Machine-learning estimates, not calculations

ML-estimated r2SCAN+rVV10 gives cubic InP(111)B grown on cubic Na₂Se(111) an interface separation energy of 0.7 J m-2.
ML-estimated r2SCAN+rVV10 predicts that P63mc MoN(11-20) on Fd-3m Fe3O4(111) has an interface separation energy of 3.7 J m-2.